Properties predicted by machine learning for possibly hypothetical materials (not first-principles results):

Calculations on diffusion of interstitial Zn in Zn8TeS7 (F-43m, #216) (ion charge: 2, path: the easiest) with ML-HSE06 on a learned potential's paths yield a migration barrier of 0.59 eV. Calculations on the (110) surface of AcAlO3 (Pm-3m) (from the bulk band edges) with ML-r2SCAN+rVV10 yield an ionization potential of 6.69 eV. Calculations on the (110) face of CaB2O4 (calcium metaborate) (I422, #97) (from the bulk band edges) with ML-r2SCAN meta-GGA yield an ionization potential of 6.80 eV. With ML-r2SCAN+rVV10, we obtain for a CuZn(110)/SrHfO3(001) stack (remark: this method failed a lab check) a work of separation of 1.12 J/m². With ML-r2SCAN, quasi-harmonic to first order, we obtain for Ti3SiN (Cmcm) a mean linear thermal expansion at 300 K by r2SCAN of 7.1 10⁻⁶/K. Calculations on amorphous SiO2/HfO2 with a mixed-oxide dipole layer (75% Dy, 25% In) with ML-r2SCAN meta-GGA (remark: a learned potential made the glass; this method failed a lab check; the HfO2 is largely crystalline) yield a threshold shift of -0.316 V. Calculations on the neutral C vacancy in ThRh2B2C (I4/mmm, #139) (C-rich growth conditions) with ML-r2SCAN meta-GGA yield a defect formation energy of 0.67 eV. With ML-r2SCAN meta-GGA, we obtain for CsLi2PSe4 (I-42m, #121) a static permittivity of 7.1. Calculations on the AlPSb (Sb content 75%)/HgMgSe (Hg content 31.25%) heterojunction on Hg0.3125Mg0.6875Se(001) with ML-HSE06 + SOC (remark: this method failed a lab check) yield an electron barrier from the first layer into the second of -0.76 eV. With ML-RPBE, we obtain for the (10-13) face of Be3P2 (beryllium phosphide) (P6_3mc, #186) an adsorption energy of H by RPBE of 0.48 eV. Calculations on Hf2Si (dihafnium silicide) (P-6m2, #187) with ML-r2SCAN meta-GGA (remark: without LO-TO splitting) yield a top optical phonon of 337 cm⁻¹. With ML-r2SCAN+rVV10, we obtain for non-crystalline B29Si34H37 (1.793 g/cm3) (remark: a learned potential made the glass) a formation energy of 0.12 eV/atom. Calculations on magnesium rhodium hydride (Mg2RhH5) (P3m1, #156) with ML-r2SCAN meta-GGA yield a mean electron mass of 0.53 electron masses. Calculations on interstitial O in KVMoO6 (Cc) with ML-r2SCAN with HSE06 band edges (remark: further charges may be stable) yield a transition level above valence band (+1/0) of 1.91 eV. Calculations on the (31-1) face of titanium vanadium nitride (Ti2V3N5) (C2/m, #12) with ML-r2SCAN meta-GGA yield a surface energy of 1.44 J/m². Calculations on BaAl2O4 (P21) with ML-HSE06 with spin-orbit coupling where it matters, over all directions yield a mean electron mass of 0.44 electron masses. With ML-r2SCAN meta-GGA, we obtain for the (0001) surface of Zr10Si3P3 (P-62m) a surface energy of 1.79 J/m². Calculations on barium copper zinc antimonide (Ba2Cu3ZnSb4) (P-4m2, #115) with ML-r2SCAN meta-GGA yield a plasma frequency of 4.36 eV. With ML-HSE06 + SOC, we obtain for the GaPSb (Sb content 18.75%)/Zn0.375Mg0.625S0.5625Te0.4375 heterojunction on GaP(001) (remark: this method failed a lab check) a hole barrier from the first layer into the second of 0.50 eV. With ML-r2SCAN+rVV10, we obtain for non-crystalline 50.4Al2O3–49.6GeO2 (mol%) (remark: a learned potential made the glass) a formation energy of -2.66 eV/atom. Calculations on non-crystalline 78.8HfO2–15.2In2O3–6.1Ga2O3 (mol%) with ML-r2SCAN+rVV10 (remark: a learned potential made the glass) yield a formation energy of -3.12 eV/atom. With ML-r2SCAN with HSE06 band edges, we obtain for Si on Ga's site in Zn2GaO2N (Cmc21) (remark: further charges may be stable) a transition level above valence band (+1/0) of 2.60 eV. With ML-r2SCAN+rVV10, we obtain for the (10-2) Ba2SiSe4 surface (P2_1/m, #11) a surface energy of 0.39 J/m². Calculations on a Pnma TiSi(110) contact on Pnma Mg2SiO4(100) with ML-r2SCAN+rVV10 with HSE06 band edges (remark: this method failed a lab check) yield an electron barrier of 2.71 eV.